Predictions of a model fitted to DFT for known or invented materials:

When Al3O3N [Pnma] is calculated with ML-r2SCAN meta-GGA, the r2SCAN electronic dielectric constant is 3.40.
When monoclinic Pd₃Ag₂Au₆ [C2/m, #12] is calculated with ML-r2SCAN meta-GGA, the shear elastic modulus is 36.0 GPa.
We ran ML-r2SCAN meta-GGA on Zn4BeS5 [I-4m2] and found that its orientation-averaged linear expansion coefficient α(300 K) is 7.2 ×10⁻⁶ K⁻¹.
When hexagonal Laves phase ZrV₂ is calculated with ML-r2SCAN meta-GGA, the shear elastic modulus is 19.6 GPa.
We ran ML-r2SCAN+D3 on amorphous Ge14Si38Se33S15 (remark: a learned potential made the glass) and found that its form. energy is -0.25 eV atom⁻¹.
We ran ML-r2SCAN meta-GGA on tetragonal BaGePt₂S₂O₃ (101) [P4₁2₁2, #92] (from the bulk band edges) and found that its valence band maximum below the vacuum level is 4.91 eV.
When tetragonal Nd₄ZrCo₃C₄ [P4/nmm, #129] is calculated with ML-r2SCAN meta-GGA, the ρ(300 K) is 68 μΩ cm.
When amorphous As57Sc32Al11 oxide is calculated with an ML model of a learned potential, the mass per unit volume is 3.64 g/cc.